Note: every value here is a machine-learned estimate of the named method's result; none was calculated or measured. Some random noise has been added.

ML-predicted r2SCAN+rVV10 relaxed adhesion energy (work per area to split the interface, minimized over which surface keeps the impurity) for an interface holding a sheet density of 3.8e14 H atoms per cm² between Co(0001) and Ta-ended tungsten carbide-type TaN(10-11) (remark: this method has passed no lab check, and failed one on pairs that react): 3.8 J/m2.
In ML-predicted r2SCAN, the dopant segregation energy (best interface site relative to the semiconductor interior, negative if the interface is preferred) associated with N at a site normally held by Si at the amorphous Nb2O5/Si(001) interface (remark: an idealized interface; a learned potential made the glass) is -2.5 eV.
Entry for zinc-blende GaSb with interstitial Zn sitting right next to Sn occupying one Ga site: ML-predicted HSE06 pair binding strength (energy by which the neutral pair lies below its separate neutral constituents) = 0.6 eV.
Density functional theory with ML-predicted HSE06 puts the pair binding energy (energy of the isolated neutral defects minus that of the neutral pair) for a single Li interstitial as a nearest neighbour of C at a site normally held by O in wurtzite BeO at 4.7 eV.
The ML-predicted r2SCAN+rVV10 prediction for the relaxed film-substrate work of separation of the Ta(110)/HfO2(-111) (baddeleyite structure) stack with N at 1 monolayer coverage between the layers (remark: this method failed a lab check: a work of adhesion's change between two substrates) is 1.5 J/m2.
The ML-predicted r2SCAN+rVV10 functional places the relaxed separation work for Ag(001)/Sr-ended orthorhombic perovskite-type SrHfO3(010) with 13.5 atoms/nm² of B between film and substrate (remark: this method failed a lab check: a work of adhesion's change between two substrates) at 1.24 J/m2.
For germanium with an interstitial W atom sitting right next to Br at a site normally held by Ge, the ML-predicted HSE06 binding energy (energy released when two neutral defects form a neutral pair) is 2.3 eV.
The ML-predicted HSE06 functional places the pair binding energy for Be on the Al sublattice adjacent to Mo substituting for Al in θ-Al2O3 (remark: all defects neutral) at 2.2 eV.
Method: ML-predicted HSE06; property: pair binding energy; structure: a defect pair in TiO2 (I41/amd) with the W_Ti substitutional defect next to an interstitial Pt atom (remark: all defects neutral); value: 2.5 eV.
Applied to Al on the Ge sublattice at the plane of contact between Al and Ge(001) (remark: an idealized interface), ML-predicted r2SCAN gives the segregation energy (dopant energy at the best interface site minus that inside the semiconductor) as -0.2 eV.
For the first-neighbour pair formed by one Ga atom in place of a host Si atom and the O_C substitutional defect in SiC (F-43m), ML-predicted HSE06 gives the binding energy (drop in energy from two distant neutral defects to one neutral pair) as 3.06 eV.
The binding energy (drop in energy from two distant neutral defects to one neutral pair) obtained with ML-predicted HSE06 for the F_O substitutional defect immediately neighbouring Li at a site normally held by Hf in polar orthorhombic HfO2 is 5.52 eV.
With exchange and correlation described by ML-predicted HSE06, the pairwise binding energy for In occupying one Zr site adjacent to the Al_i defect in ZrO2 (remark: all defects neutral) is 5.08 eV.
According to ML-predicted r2SCAN+rVV10, the work of separation (relaxed, with the impurity staying on whichever surface gives the lower energy) for Cu(111) on MoO3(100) (molybdite structure) with Cl at 10.4 atoms per nm² between them (remark: this method failed a lab check: a work of adhesion's change between two substrates) equals 0.4 J/m2.
